Estimated by a model fitted to DFT

With ML-estimated r2SCAN+rVV10, we obtain for tetragonal zirconia-structured ZrO2(101) with an Al3Sc(111) overlayer (remark: this method failed a lab check: a work of adhesion's change between two substrates) a work of separation of 1.22 J/m².
Calculations on IrSi(011) with a Re(0001) overlayer with ML-estimated r2SCAN+rVV10 (remark: this method has passed no lab check, and failed one on pairs that react) yield a work of separation of 3.95 J/m².